CsGdS2 [P63/mmc]
functional: ML-r²SCAN
r2SCAN-calculated ε$_{inf}$: 4.7

AgPd(TlF$_{4}$)F$_{2}$ [P1, No. 1]
functional: ML-r²SCAN
optical permittivity ε$_{opt}$: 4.4

Cd2FeAg2O9F3 [Pbcn]
functional: ML-HSE
optical permittivity ε$_{opt}$: 4.5

Cu6PbWO8 [P63mc]
functional: ML-r²SCAN
optical permittivity ε$_{opt}$: 6.1

LuInS$_{2}$ [R$\bar{3}$m, No. 166]
functional: ML-r2SCAN and r2SCAN+rVV10
optical permittivity ε$_{opt}$: 7.8

Rb$_{3}$Ag$_{3}$W$_{2}$O$_{6}$F$_{6}$ [R$\bar{3}$, No. 148]
functional: ML-r²SCAN
r2SCAN-calculated ε$_{inf}$: 3.2

BaTiV$_{2}$O$_{6}$ [Cmc2$_{1}$, No. 36]
functional: ML-HSE
optical permittivity ε$_{opt}$: 4.4

KNb$_{13}$O$_{33}$ [P1, No. 1]
functional: ML-r²SCAN
optical permittivity ε$_{opt}$: 4.9

Li2MgBe3Cd16SiTe23 [C2/m]
functional: ML-r2SCAN and r2SCAN+rVV10
optical permittivity ε$_{opt}$: 7.3

Rb$_{2}$BiNpTe$_{4}$ [P2/m, No. 10]
functional: ML-HSE
optical permittivity ε$_{opt}$: 7.3

Cd(BrO$_{3}$)F [P2$_{1}$2$_{1}$2$_{1}$, No. 19]
functional: ML-HSE
optical permittivity ε$_{opt}$: 2.9

CaTiPd2O7 [C2]
functional: ML-r²SCAN
optical permittivity ε$_{opt}$: 8

RbCaBrCl$_{2}$ [P4mm, No. 99]
functional: ML-r2SCAN and r2SCAN+rVV10
optical permittivity ε$_{opt}$: 2.5

MgTi$_{2}$O$_{5}$ [P2/m, No. 10]
functional: ML-r²SCAN
r2SCAN-calculated ε$_{inf}$: 4.7

Ca$_{2}$CeRuO$_{6}$ [P2$_{1}$/c, No. 14]
functional: ML-PBEsol+U
optical permittivity ε$_{opt}$: 7.6

CsTlPb$_{2}$Cl$_{6}$ [Pm$\bar{3}$m, No. 221]
functional: ML-HSE
optical permittivity ε$_{opt}$: 3.9

Cs$_{3}$SbSe$_{3}$ [P2$_{1}$3, No. 198]
functional: ML-r²SCAN
r2SCAN-calculated ε$_{inf}$: 3.9

LaTeCl [P4/nmm]
functional: ML-HSE
optical permittivity ε$_{opt}$: 7.2

C$_{14}$H$_{18}$Br$_{4}$GeN$_{2}$ [C2/m, No. 12]
functional: ML-HSE
optical permittivity ε$_{opt}$: 3.1

Zn4TeO7 [F-43m]
functional: ML-HSE
optical permittivity ε$_{opt}$: 3.6

Rb$_{2}$BaPbCl$_{6}$ [P2$_{1}$/c, No. 14]
functional: ML-r²SCAN
r2SCAN-calculated ε$_{inf}$: 2.8

NaLaScNbO$_{6}$ [C2/m, No. 12]
functional: ML-r²SCAN
optical permittivity ε$_{opt}$: 4.7

Be2SeS [P3m1]
functional: ML-r²SCAN
optical permittivity ε$_{opt}$: 5.3

Ba$_{4}$InIrO$_{8}$ [Pm, No. 6]
functional: ML-HSE
optical permittivity ε$_{opt}$: 4.5

La$_{14}$Cd$_{2}$Te$_{22}$Se [P$\bar{6}$, No. 174]
functional: ML-r2SCAN and r2SCAN+rVV10
optical permittivity ε$_{opt}$: 10

Na$_{2}$YInSe$_{4}$ [P2/c, No. 13]
functional: ML-r²SCAN
r2SCAN-calculated ε$_{inf}$: 6.1

CsBe$_{2}$VSiMoF$_{14}$ [C2/m, No. 12]
functional: ML-HSE
optical permittivity ε$_{opt}$: 2.0

LiFeGeO$_{4}$ [Pc, No. 7]
functional: ML-r²SCAN
optical permittivity ε$_{opt}$: 3.4

CaSn(BO$_{3}$)$_{2}$ [R$\bar{3}$, No. 148]
functional: ML-r²SCAN
r2SCAN-calculated ε$_{inf}$: 3.1

La2CeO5 [Pnma]
functional: ML-HSE
optical permittivity ε$_{opt}$: 4.4

SrMgSeS [P1]
functional: ML-r²SCAN
optical permittivity ε$_{opt}$: 4.4

K$_{4}$Pa$_{3}$UN$_{8}$ [R$\bar{3}$m, No. 166]
functional: ML-r²SCAN
r2SCAN-calculated ε$_{inf}$: 5.7